Wherever a method is named below, the value is a machine-learned estimate of what it would give, not a calculation or measurement. Some random noise has been added.

Method: ML-estimated DFT (r2SCAN); property: relaxed separation work; structure: an interface holding a sheet density of 4.5e14 C atoms per cm² between Sn(100) and Co-terminated CoSi(111) (FeSi structure) (remark: not checked against measurements); value: 1.0 J/m².
For an interface holding 3.8 atoms/nm² of H between Ce(111) and Sr-terminated SrHfO3(101) (orthorhombic perovskite structure) (remark: this method failed a lab check: a work of adhesion's change between two substrates), the relaxed work of separation at the ML-estimated r²SCAN+rVV10 level of theory is about 1.55 J/m².
For a layer of RuAl(110) on a substrate of YF3(111) (β-YF3 structure) with 3.4 atoms/nm² of H sandwiched between them (remark: this method failed a lab check: a work of adhesion's change between two substrates), the ML-estimated r²SCAN+rVV10 work of adhesion (energy per area to part the interface into relaxed surfaces, leaving the impurity where the energy is lower) is 0.7 J/m².
Q: What is the ML-estimated DFT (r2SCAN) interfacial work of separation (both surfaces relaxed, impurity retained by the one that binds it more strongly) for Ag(111) on Pd2Si(11-21) (Fe2P structure) with Cl impurities at 2.8e14 cm⁻² trapped beneath the film (remark: not checked against measurements)? A: 0.9 J/m².
The entry for NiSi(111) (MnP structure) covered first with a sheet density of 7.0e14 B atoms per cm² and then with NiAl(110) (remark: not checked against measurements) records the ML-estimated DFT (r2SCAN) work of separation (relaxed, with the impurity staying on whichever surface gives the lower energy) as 2.5 J/m².
The ML-estimated DFT (r2SCAN) film-substrate work of separation (including relaxation, with the impurity remaining on the surface where it is more stable) for TiN(001) on TaN(10-10) (tungsten carbide structure) with B at a coverage of 0.40 ML where the two meet (remark: not checked against measurements) is 1.6 J/m².
In this work, the interfacial work of separation (both surfaces relaxed, impurity retained by the one that binds it more strongly) for the Mo(110)-on-N-terminated Ta2N(11-21) (ε-Fe2N structure) interface carrying 2.0e14 S atoms per square centimetre (remark: not checked against measurements) at the ML-estimated DFT (r2SCAN) level is about 2.3 J/m².
